Calculated results with some random noise added

hafnium(IV) oxide (Pca21, #29), complex formed by H in an interstitial position and a Hf-site vacancy; approximate hybrid DFT (HSE06) (remark: the host may rearrange around v_Hf–H_i(+2); a lower state of v_Hf–H_i(+2) may be missing; v_Hf(0) can rearrange into a lower defect; the host may rearrange around v_Hf(0); v_Hf can rearrange into a lower defect); pairing energy (positive = bound) for Fermi level at the host's own trapped hole's level: 1.4 eV
4H-carborundum, complex formed by a Mg substitutional on Si and a Be substitutional on Si; approximate hybrid DFT (HSE06); pairing energy (positive = bound) for Be_Si× + Mg_Si× ⇌ (Be_Si–Mg_Si)×: 0.58 eV